# Output of a DFT surrogate for materials that may not exist (not calculations)

When double-layer Nb2AgS4 is calculated with ML-r2SCAN+rVV10 (remark: this method failed a lab check), the work of adhesion is 0.406 J/m^2.
We ran ML-r2SCAN+rVV10 on bilayer SnGeSe (remark: this method failed a lab check) and found that its work of adhesion is 0.330 J/m^2.
We ran ML-r2SCAN+rVV10 on bilayer VRuTe4 (remark: this method failed a lab check) and found that its work of adhesion is 0.383 J/m^2.
We ran ML-r2SCAN+rVV10 on double-layer Ta2AgTe4 (remark: this method failed a lab check) and found that its work of adhesion is 0.422 J/m^2.
When double-layer GeSe3 is calculated with ML-r2SCAN+rVV10 (remark: this method failed a lab check), the work of adhesion is 0.275 J/m^2.
We ran ML-r2SCAN+rVV10 on double-layer MnS2 (remark: this method failed a lab check) and found that its work of adhesion is 0.301 J/m^2.
We ran ML-r2SCAN+rVV10 on double-layer FeTe2 (remark: this method failed a lab check) and found that its work of adhesion is 0.446 J/m^2.
We ran ML-r2SCAN+rVV10 on double-layer AuTe2I (remark: this method failed a lab check) and found that its work of adhesion is 0.310 J/m^2.
When double-layer FeMgTe4 is calculated with ML-r2SCAN+rVV10 (remark: this method failed a lab check), the work of adhesion is 0.355 J/m^2.
We ran ML-r2SCAN+rVV10 on double-layer CoC2N2S2 (remark: this method failed a lab check) and found that its work of adhesion is 0.219 J/m^2.
When bilayer MnAs2Te4 is calculated with ML-r2SCAN+rVV10 (remark: this method failed a lab check), the work of adhesion is 0.332 J/m^2.
We ran ML-r2SCAN+rVV10 on double-layer NbPd2Te2 (remark: this method failed a lab check) and found that its work of adhesion is 0.387 J/m^2.
We ran ML-r2SCAN+rVV10 on double-layer AgAlP2Se6 (remark: this method failed a lab check) and found that its work of adhesion is 0.257 J/m^2.
We ran ML-r2SCAN+rVV10 on double-layer CuF(OH) (remark: this method failed a lab check) and found that its work of adhesion is 0.862 J/m^2.
We ran ML-r2SCAN+rVV10 on double-layer BiSbTe3 (remark: this method failed a lab check) and found that its work of adhesion is 0.308 J/m^2.
We ran ML-r2SCAN+rVV10 on double-layer WS2 (remark: this method failed a lab check) and found that its work of adhesion is 0.344 J/m^2.
When bilayer FeCoTe4 is calculated with ML-r2SCAN+rVV10 (remark: this method failed a lab check), the work of adhesion is 0.566 J/m^2.
When double-layer NiHTe3 is calculated with ML-r2SCAN+rVV10 (remark: this method failed a lab check), the work of adhesion is 0.420 J/m^2.
When double-layer TaOsSe4 is calculated with ML-r2SCAN+rVV10 (remark: this method failed a lab check), the work of adhesion is 0.356 J/m^2.
When bilayer Bi2TeSe2 is calculated with ML-r2SCAN+rVV10 (remark: this method failed a lab check), the work of adhesion is 0.291 J/m^2.
When double-layer WSe2 is calculated with ML-r2SCAN+rVV10 (remark: this method failed a lab check), the work of adhesion is 0.350 J/m^2.
When double-layer AgCSO3F3 is calculated with ML-r2SCAN+rVV10 (remark: this method failed a lab check), the work of adhesion is 0.147 J/m^2.
When double-layer CaCl2O4 is calculated with ML-r2SCAN+rVV10 (remark: this method failed a lab check), the work of adhesion is 0.309 J/m^2.
We ran ML-r2SCAN+rVV10 on double-layer CuTe (remark: this method failed a lab check) and found that its work of adhesion is 0.344 J/m^2.
When double-layer NaF(H2O)2 is calculated with ML-r2SCAN+rVV10 (remark: this method failed a lab check), the work of adhesion is 0.551 J/m^2.
When double-layer TaTe2Cl2 is calculated with ML-r2SCAN+rVV10 (remark: this method failed a lab check), the work of adhesion is 0.250 J/m^2.
We ran ML-r2SCAN+rVV10 on double-layer MgCu3F2(OH)6 (remark: this method failed a lab check) and found that its work of adhesion is 0.842 J/m^2.
We ran ML-r2SCAN+rVV10 on bilayer Rh3S4Cl (remark: this method failed a lab check) and found that its work of adhesion is 0.388 J/m^2.
We ran ML-r2SCAN+rVV10 on bilayer ZnSbSe3 (remark: this method failed a lab check) and found that its work of adhesion is 0.326 J/m^2.
When double-layer TiRhS4 is calculated with ML-r2SCAN+rVV10 (remark: this method failed a lab check), the work of adhesion is 0.386 J/m^2.
When double-layer SiP2S6 is calculated with ML-r2SCAN+rVV10 (remark: this method failed a lab check), the work of adhesion is 0.259 J/m^2.